# ML estimates for possibly hypothetical materials

formula & space group & case & theory & remark & result \\
\hline
MgGaB2RhO7 & Fm-3m & - & ML-r2SCAN & - & direction-averaged coefficient of linear thermal expansion (CLTE) at 300 K 5.4 ppm/K \\
La5Co3Ge3S18 & P-1 & - & ML-HSE06 & - & estimated band gap 1.72 eV \\
a-Hf0.77Ta0.23O2.115 & - & - & ML-r2SCAN & a learned potential made the glass & total dielectric constant (electronic + ionic) 19.3 \\
Sr2Ni5Zn5(100) slab & Pmmm & - & ML-RPBE & - & ΔE_N (RPBE) -0.22 eV \\
amorphous Si53La30Ti9Sr8 oxide & - & - & an ML model of a learned potential & - & density (d) 3.91 g/cc \\
KMgHSe & P3m1 & - & ML-HSE06 & - & estimated band gap 3.98 eV \\
Ba2YNbO6 & Pn-3 & Ti dopant on a Nb site & ML-r2SCAN with HSE06 band edges & further charges may be stable & charge-state transition level (0/-1) referenced to the VBM 0.98 eV \\
monolayer Sb2Te3 on Fe(110) & - & - & ML-r2SCAN+rVV10 with HSE06 band edges & this method failed a lab check & n-type barrier height -0.25 eV \\
KCdSb & P4/nmm & Zr dopant on a Sb site & ML-r2SCAN+rVV10 with HSE06 band edges & further charges may be stable & charge-state transition level (0/-1) referenced to the VBM 0.36 eV \\
LaTeAs3O11(310) slab & C2221 & from the bulk band edges & ML-HSE06 & - & ionization potential (IP) 8.26 eV \\
ScTi2Si2(105) slab & I4/mmm & - & ML-r2SCAN & - & WF 3.78 eV \\
Ag2HgGeSe2S2 & C2 & - & ML-r2SCAN and r2SCAN+rVV10 & - & high-frequency relative permittivity 8.8 \\
SrMoO3(10-1) slab & P21/m & from the bulk band edges & ML-HSE06 & - & ionization potential (IP) 4.14 eV \\
W3Hf on amorphous HfSiO4 & - & - & ML-r2SCAN & a learned potential made the glass; this method failed a lab check & effective gate work function φm,eff 4.05 eV \\
Zr6Cu3P8 & Pm & - & ML-r2SCAN & - & bulk modulus K 131 GPa \\
Ti3AlC2 on GaN(000-1) & - & - & ML-r2SCAN & - & areal energy density of the interface -1.98 J/m² \\
K2AcBiSe4 & P2/m & - & ML-r2SCAN+rVV10 & - & electron effective mass 0.35 m₀ \\
Co4SbAsO10 & Pmn21 & 300 K & ML-r2SCAN+U & - & lattice contribution to thermal conductivity in the isotopically pure limit 10.8 W m⁻¹ K⁻¹ \\
Hg2H2F7 & P-1 & - & ML-r2SCAN+rVV10 & without LO-TO splitting & highest optical phonon frequency at Γ 2585 cm⁻¹ \\
InGeSiP & Pmn21 & 300 K & ML-r2SCAN & - & lattice contribution to thermal conductivity in the isotopically pure limit 34 W m⁻¹ K⁻¹ \\
SrMg3Pd & P21/m & - & ML-r2SCAN & - & formation energy per atom -0.32 eV per atom \\
Rb2CeInBr6 & P21/c & - & ML-r2SCAN+U+rVV10 & - & formation energy per atom -1.84 eV per atom \\
a-Sb20Se69Si11 & - & - & ML-HSE06 & a learned potential made the glass & estimated Eg (without band tails) 1.98 eV \\
Fe3Cu3TeSe3S2 & Cmm2 & - & ML-r2SCAN and r2SCAN+rVV10 & - & static dielectric constant ε0 12.6 \\